Estimated by a model fitted to DFT

polar orthorhombic HfO$_{2}$, As hopping between interstitial positions, q=+1
functional: ML-predicted HSE06
migration barrier: 1.47 eV

alpha-Al$_{2}$O$_{3}$, Fe–As defect pair (Fe$_{\mathrm{Al}}$–As$_{\mathrm{Al}}$)
functional: estimated HSE06
association energy (energy cost of separating the pair) for E$_{F}$ at midgap: 0.53 eV

4H-SiC, Ti–C defect pair (Ti$_{\mathrm{Si}}$–C$_{\mathrm{Si}}$)
functional: surrogate HSE06
remark: shallow levels aren't counted
(−/0) defect level below the bottom of the conduction band: 0.31 eV